Estimates for ideal, clean interfaces

- film of Ce(111) on tungsten carbide-structured MoC(10−11): ML-predicted r2SCAN+rVV10 (remark: this method has passed no lab check, and failed one on pairs that react) work of separation 3.48 J/m²
- Pt2Ge(10-10) (P-62m) grown on BiPO4(10-10) (P3_121): ML-predicted r2SCAN+rVV10 (remark: this method failed a lab check: work of separation) work of separation 0.81 J/m²
- film of In(101) on ilmenite-structured ZnTiO3(0001): ML-predicted r2SCAN+rVV10 (remark: this method failed a lab check: a work of adhesion's change between two substrates) work of separation 0.75 J/m²
- Nb3Si2(100) (P4/mbm) grown on ScVO4(101) (I4_1/amd): ML-predicted r2SCAN+rVV10 (remark: this method failed a lab check: work of separation) work of separation 1.85 J/m²
- Pt2Te3(0001) (R-3m) grown on CaS(100) (Fm-3m): ML-predicted r2SCAN+rVV10 (remark: this method failed a lab check: work of separation) work of separation 0.33 J/m²
- film of Pd(001) on ilmenite-structured MgTiO3(10−14): ML-predicted r2SCAN+rVV10 (remark: this method failed a lab check: a work of adhesion's change between two substrates) work of separation 1.12 J/m²
- Ti2AlC(0001) (P6_3/mmc) grown on YGe3(001) (Cmcm): ML-predicted r2SCAN+rVV10 work of separation 3.52 J/m²
- film of Pb(001) on C-terminated antiperovskite-structured Ti3AlC(111): ML-predicted r2SCAN+rVV10 (remark: this method has passed no lab check, and failed one on pairs that react) work of separation 1.68 J/m²
- P63/mmc Hf(10-11) on Pm-3m TmAu(110): ML-predicted r2SCAN+rVV10 work of separation 2.88 J/m²
- Mg(0001) (P6_3/mmc) grown on PtAl(110) (P2_13): ML-predicted r2SCAN+rVV10 work of separation 2.69 J/m²
- Ti(0001) (P6_3/mmc) grown on AgAlS2(110) (I-42d): ML-predicted r2SCAN+rVV10 (remark: this method failed a lab check: work of separation) work of separation 2.69 J/m²
- TaC(100) (Fm-3m) grown on ZrAl3(001) (I4/mmm): ML-predicted r2SCAN+rVV10 work of separation 2.12 J/m²
- Pr2O3(0001) (P-3m1) grown on LuN(100) (Fm-3m): ML-predicted r2SCAN+rVV10 work of separation 1.26 J/m²
- Cu(110) (Fm-3m) grown on RbTmS2(10-14) (R-3m): ML-predicted r2SCAN+rVV10 (remark: this method failed a lab check: work of separation) work of separation 1.19 J/m²
- P4/mmm TiAl(101) on I4/mmm Gd2BiO2(101): ML-predicted r2SCAN+rVV10 work of separation 1.76 J/m²
- ZrAl3(001) (I4/mmm) grown on Pd13Te3(100) (Fd-3m): ML-predicted r2SCAN+rVV10 work of separation 4.36 J/m²